Rough figures, taken from calculations and perturbed at random

approximate HSE06 run on hafnon (hafnium silicate), titanium-boron pair (Ti_Hf–B_Si) finished: charge-state transition level (-3/-2) referenced to the VBM = 6.23 eV